Surrogate-model predictions

We ran surrogate DFT-HSE06 on the Ti–Si complex (Ti<sub>Ca</sub>–Si<sub>Ca</sub>) in fluorite CaF<sub>2</sub> and found that its binding energy (positive if they attract) (Si_Ca(+2) + Ti_Ca(+1) → Si_Ca–Ti_Ca(+3)) is 0.02 eV.
We ran ML-predicted DFT-HSE06 on the P–Cl complex (P<sub>Si</sub>–Cl<sub>C</sub>) in 3C-SiC and found that its binding energy (positive if they attract) (Cl_C(+1) + P_Si(+1) + 2 e⁻ → Cl_C–P_Si(0)) is 0.87 eV.
When the Ca–C complex (Ca<sub>Y</sub>–C<sub>O</sub>) in bixbyite Y<sub>2</sub>O<sub>3</sub> is calculated with surrogate DFT-HSE06, the binding energy (positive if they attract) (C_O(-2) + Ca_Y(-1) → C_O–Ca_Y(-3)) is -0.83 eV.
When the Ni–Ti complex (Ni<sub>i</sub>–Ti<sub>Si</sub>) in Si<sub>2</sub>N<sub>2</sub>O in Cmc2<sub>1</sub>, #36 is calculated with ML-predicted DFT-HSE06, the binding energy (positive if they attract) (Ti_Si(0) + Ni_i(+1) → Ti_Si–Ni_i(+1)) is 0.37 eV.
We ran ML-DFT-HSE06 on Fe on Ga's site next to Si on Ga's site in beta-Ga2O3 in C2/m and found that its binding energy (positive if they attract) (Fe_Ga(+1) + Si_Ga(+1) → Fe_Ga–Si_Ga(+2)) is -0.23 eV.
We ran ML-DFT-HSE06 on a vacancy of Hf next to interstitial N in monoclinic HfO2 in P21/c and found that its binding energy (positive if they attract) (v_Hf(-4) + N_i(+1) → v_Hf–N_i(-3)) is 3.41 eV.
We ran surrogate DFT-HSE06 on interstitial H next to interstitial K in α-quartz SiO2 in P3221 and found that its binding energy (positive if they attract) (Fermi level at the conduction band's bottom) is -0.38 eV.
We ran ML-predicted DFT-HSE06 on the H–Se complex (H<sub>i</sub>–Se<sub>Si</sub>) in c-Si and found that its binding energy (positive if they attract) (between neutral defects) is 1.68 eV.
When the C–Br complex (C<sub>Ga</sub>–Br<sub>N</sub>) in wurtzite GaN is calculated with estimated DFT-HSE06, the binding energy (positive if they attract) (Br_N(0) + C_Ga(+1) → Br_N–C_Ga(+1)) is 2.04 eV.
We ran estimated DFT-HSE06 on the S–Nb complex (S<sub>O</sub>–Nb<sub>Zn</sub>) in wurtzite ZnO and found that its binding energy (positive if they attract) (between neutral defects) is 0.01 eV.
When Be on C's site next to Se on C's site in C in Fd-3m is calculated with ML-predicted DFT-HSE06, the binding energy (positive if they attract) (Be_C(-2) + Se_C(+1) → Be_C–Se_C(-1)) is 3.53 eV.
When the N–Cu complex (N<sub>O</sub>–Cu<sub>Mg</sub>) in B1 MgO is calculated with ML-predicted DFT-HSE06, the binding energy (positive if they attract) (Cu_Mg(+1) + N_O(+2) → Cu_Mg–N_O(+3)) is 0.96 eV.
We ran ML-predicted DFT-HSE06 on the Sn–Sc complex (Sn<sub>Ga</sub>–Sc<sub>Ga</sub>) in 3C-GaP and found that its binding energy (positive if they attract) (Fermi level at the conduction band's bottom) is 0.01 eV.
When the vacancy–vacancy complex (V<sub>In</sub>–V<sub>In</sub>) in cubic In<sub>2</sub>O<sub>3</sub> is calculated with ML-predicted DFT-HSE06, the binding energy (positive if they attract) (v_In(+1) + v_In(+1) → v_In–v_In(+2)) is 1.19 eV.
When the O–Be complex (O<sub>i</sub>–Be<sub>Zr</sub>) in monoclinic ZrO<sub>2</sub> is calculated with surrogate DFT-HSE06, the binding energy (positive if they attract) (Fermi level at the conduction band's bottom) is -0.22 eV.
We ran ML-predicted DFT-HSE06 on the H–Mn complex (H<sub>i</sub>–Mn<sub>Si</sub>) in zircon-type HfSiO<sub>4</sub> and found that its binding energy (positive if they attract) (between neutral defects) is 4.17 eV.
When the Cr–Fe complex (Cr<sub>i</sub>–Fe<sub>W</sub>) in 2H-WS<sub>2</sub> in P6<sub>3</sub>/mmc, #194 is calculated with estimated DFT-HSE06, the binding energy (positive if they attract) (between neutral defects) is 2.42 eV.
We ran estimated DFT-HSE06 on the Cu–Re complex (Cu<sub>i</sub>–Re<sub>Mo</sub>) in molybdenite (MoS<sub>2</sub>) in P6<sub>3</sub>/mmc, #194 and found that its binding energy (positive if they attract) (Re_Mo(+1) + Cu_i(+1) → Re_Mo–Cu_i(+2)) is -0.39 eV.
When C on Si's site next to interstitial C in zinc-blende SiGe in F-43m (an ordered alloy) is calculated with ML-estimated DFT-HSE06, the binding energy (positive if they attract) (Fermi level at mid-gap) is 1.35 eV.
When Li on Zr's site next to interstitial O in HfZrO4 in Pc (an ordered alloy) is calculated with ML-DFT-HSE06, the binding energy (positive if they attract) (Li_Zr(-1) + O_i(0) → Li_Zr–O_i(-1)) is 1.55 eV.
We ran surrogate DFT-HSE06 on the N–Ba complex (N<sub>i</sub>–Ba<sub>Al</sub>) in wurtzite AlN and found that its binding energy (positive if they attract) (Ba_Al(+1) + N_i(+1) → Ba_Al–N_i(+2)) is 1.69 eV.
We ran ML-estimated DFT-HSE06 on the Ti–P complex (Ti<sub>Ge</sub>–P<sub>O</sub>) in alpha-quartz GeO<sub>2</sub> and found that its binding energy (positive if they attract) (between neutral defects) is 0.11 eV.
We ran surrogate DFT-HSE06 on In on Be's site next to Zn on Be's site in wurtzite BeO in P63mc and found that its binding energy (positive if they attract) (In_Be(-1) + Zn_Be(-2) → In_Be–Zn_Be(-3)) is 0.07 eV.
When the Sr–Si complex (Sr<sub>B</sub>–Si<sub>B</sub>) in cubic BN is calculated with ML-DFT-HSE06, the binding energy (positive if they attract) (Si_B(+1) + Sr_B(-1) → Si_B–Sr_B(0)) is 0.71 eV.
When the P–Nb complex (P<sub>Al</sub>–Nb<sub>Al</sub>) in α-Al<sub>2</sub>O<sub>3</sub> is calculated with ML-DFT-HSE06, the binding energy (positive if they attract) (Nb_Al(-1) + P_Al(-4) → Nb_Al–P_Al(-5)) is 1.02 eV.
When the Hf–Cl complex (Hf<sub>La</sub>–Cl<sub>O</sub>) in hexagonal La<sub>2</sub>O<sub>3</sub> is calculated with ML-predicted DFT-HSE06, the binding energy (positive if they attract) (Cl_O(+3) + Hf_La(+1) → Cl_O–Hf_La(+4)) is 0.35 eV.
When Si on Sn's site next to interstitial H in alpha-SnO in P4/nmm is calculated with surrogate DFT-HSE06, the binding energy (positive if they attract) (Si_Sn(0) + H_i(+1) → Si_Sn–H_i(+1)) is 0.44 eV.
We ran surrogate DFT-HSE06 on the Li–Ti complex (Li<sub>i</sub>–Ti<sub>Ga</sub>) in zinc-blende GaAs and found that its binding energy (positive if they attract) (Fermi level at the valence band's top) is -0.29 eV.
When the O–Si complex (O<sub>i</sub>–Si<sub>Zn</sub>) in ZnGaInO<sub>4</sub> in P2/m, #10 (an ordered alloy) is calculated with surrogate DFT-HSE06, the binding energy (positive if they attract) (Si_Zn(+2) + O_i(-2) → Si_Zn–O_i(0)) is 2.06 eV.
We ran ML-estimated DFT-HSE06 on the C–Ga complex (C<sub>i</sub>–Ga<sub>Zn</sub>) in zinc-blende ZnSe in F-43m, #216 and found that its binding energy (positive if they attract) (Ga_Zn(+1) + C_i(+1) → Ga_Zn–C_i(+2)) is -0.2 eV.